| Compound | Space group | Case | Theory | Remark | Result |
|---|---|---|---|---|---|
| SrO | Fm-3m | O migration by the vacancy mechanism, charge: -2, path: the easiest | ML-HSE06 on a learned potential's paths | - | diffusion barrier 1.58 eV |
| amorphous silicon magnesium titanium oxynitride (Si$_{0.54}$Mg$_{0.38}$Ti$_{0.08}$O$_{0.414}$N$_{0.804}$) | - | - | ML-r²SCAN with HSE06's shift | a learned potential made the glass; this method failed a lab check | predicted Tauc band gap 3.60 eV |
| Al$_{2}$Ba$_{3}$Sb$_{4}$ | C2/m | - | ML-r²SCAN+rVV10 | - | shear modulus 17.5 GPa |
| P6$_{3}$/mmc Hf$_{2}$S(0001) on top of Pnma LaYO$_{3}$(110) | - | - | ML-r²SCAN+rVV10 | this method failed a lab check | work of separation 2.10 J m⁻² |